Estimated by a model fitted to DFT

trigonal CaMg₂Sb₂(0001) grown on rock-salt KH(100); estimated r2SCAN+rVV10; work of separation 0.64 J/m²
P-3m1 La2O2Se(01-11) on P-3m1 Sm2O2Se(01-11); estimated r2SCAN+rVV10; work of separation 1.24 J/m²
tetragonal CuAlS₂(110) grown on hexagonal MnTe(101̄2); estimated r2SCAN+rVV10; work of separation 0.5 J/m²
P63/mmc Be(0001) on Fm-3m NbC(100); estimated r2SCAN+rVV10; work of separation 2.16 J/m²
CsCl-type TlCl(100) grown on hexagonal SrCuAs(101̄0); estimated r2SCAN+rVV10; work of separation 0.46 J/m²
rhombohedral Fe₂O₃(101̄1) grown on hexagonal GaN(101̄0); estimated r2SCAN+rVV10; work of separation 1.81 J/m²
AlB2-type YSi₂(101̄1) grown on marcasite-type CuSe₂(010); estimated r2SCAN+rVV10; work of separation 1.18 J/m²
Pnma GdGaO3(001) on P-62m CaP(10-10); estimated r2SCAN+rVV10; work of separation 1.75 J/m²
film of Sr(111) on Ta-terminated ε-Fe2N-structured Ta₂N(0001); estimated r2SCAN+rVV10 (remark: this method has passed no lab check, and failed one on pairs that react); work of separation 2.3 J/m²
I41/amd Sn(110) on Cmcm LaRh(010); estimated r2SCAN+rVV10; work of separation 2.06 J/m²
trigonal Sb₂Te(0001) grown on CsCl-type NdCd(110); estimated r2SCAN+rVV10; work of separation 1.4 J/m²
hexagonal NbN(101̄2) grown on NaTl-type LiGa(110); estimated r2SCAN+rVV10; work of separation 3 J/m²